At the ML-r2SCAN with HSE06 band edges level, Pb on Hf's site in Bi6HfO8(PO4)2 (C2) (remark: further charges may be stable) shows a charge-state transition level (0/+) referenced to the VBM of 0.84 eV.
At the ML-r²SCAN level, TiCa2GeO6(110) surface (P4/mmm, #123) (from the bulk band edges) shows an ionization potential (IP) of 6.75 eV.
At the ML-r²SCAN level, amorphous copper-cobalt-germanium-boron (57 at.% Cu, 14 at.% Co, 16 at.% Ge and 13 at.% B) (remark: a learned potential made the glass) shows a density ρ of 8.19 g/cm^3.
At the ML-r2SCAN with hybrid band edges level, amorphous In2Ca2O5 on 4H-SiC (remark: a learned potential made the glass; this method failed a lab check) shows a ΔEc (In2Ca2O5 relative to 4H-SiC) of -1.80 eV.
At the ML-r²SCAN level, RuAlF5(10-2) surface (C2/c, #15) shows an ionization potential (IP) of 6.12 eV.
At the ML-r²SCAN level, IrMg4 (I4/m, #87) (remark: without LO-TO splitting) shows a maximum zone-center phonon frequency (no LO-TO splitting) of 323 1/cm.
According to ML-r²SCAN, V_N^{0} in FeIn2Be4N5 (I-42m, #121) (in the nitrogen-rich limit) has a ΔEf of 1.59 eV.
According to ML-r²SCAN, Rb2Cr2NpS6 (C2/m) (temperature: 300) has a directionally averaged lattice thermal conductivity κl at room temperature for a monoisotopic composition (Peierls–Boltzmann equation, r2SCAN) of 3.3 W m-1 K-1.
At the ML-HSE06 level, LiGaSe2 (I-42d) shows a static εr of 7.9.
At the ML-r²SCAN level, Rh as a dilute alloying solute in La (P63/mmc, #194) shows a solution energy referenced to the solute's elemental chemical potential of -0.70 eV.
At the ML-r2SCAN and r2SCAN+rVV10 level, AgZnInSe3 (Cm) shows a static εr of 10.7.
According to ML-r²SCAN, Al2IrZnY4 (R-3m, #166) has an ωp of 3.41 eV.
According to ML-HSE06 + spin-orbit coupling, a Ga0.4375Al0.5625N/Al0.75In0.25N heterostructure on GaN(0001) (remark: this method failed a lab check) has a valence band lineup (Al0.5625Ga0.4375N measured from In0.25Al0.75N) of -0.18 eV.
At the ML-r²SCAN level, amorphous SiN:H (16 at.% Si, 29 at.% N and 55 at.% H, ρ = 2.353 g/cm³) (remark: a learned potential made the glass) shows an ε(0) of 6.06.
At the ML-r²SCAN level, Al2Ga2In (C2/m, #12) shows an ωp of 8.56 eV.
At the ML-r2SCAN with HSE06 band edges level, N_S in CdHgMg2S4 (I-42m, #121) (under the most favorable growth conditions for the defect) (remark: further charges may be stable) shows a defect formation energy with EF halfway between the VBM and CBM of 3.89 eV.
At the ML-RPBE level, the (0001) surface of Pd2Nb5W2N6 (P3m1) shows an energy of carbon adsorption with the revised Perdew–Burke–Ernzerhof (RPBE) functional of 3.22 eV.
According to ML-r²SCAN, CuPo(0001) surface (P-3m1, #164) has an electron work function of 4.71 eV.
At the ML-r²SCAN level, PtCo2Ti2(201) surface (P4/mbm, #127) shows an electron work function of 4.34 eV.
According to ML-r2SCAN+rVV10, non-crystalline In33.5Sn3.1Hf2.3O61.1 (remark: a learned potential made the glass) has a formation energy per atom of -1.92 eV per atom.
At the ML-r²SCAN level, K3Cu3Sb2 (R-3m) shows a G of 10.2 GPa.
According to ML-r²SCAN, Sn3AgSr2(010) surface (Cm, #8) has an electron work function of 3.55 eV.
According to ML-r2SCAN with hybrid band edges, amorphous Al0.5Ga0.5O1.29N0.14 on AlGaAs2 (remark: a learned potential made the glass; this method failed a lab check) has a ΔEc (Al0.5Ga0.5O1.29N0.14 relative to AlGaAs2) of 0.01 eV.
According to ML-HSE06 + spin-orbit coupling, an In0.0625Al0.125Ga0.8125N/Al0.9375In0.0625N heterostructure on GaN(10−10) (remark: this method failed a lab check) has a conduction band lineup (In0.0625Al0.9375N measured from In0.0625Al0.125Ga0.8125N) of 0.86 eV.